Estimated by a model fitted to DFT

When a single Li interstitial immediately neighbouring the P-on-C substitution in 4H-SiC is calculated with ML-predicted HSE06, the binding energy for E_F pinned at the conduction band's bottom is 0.9 eV.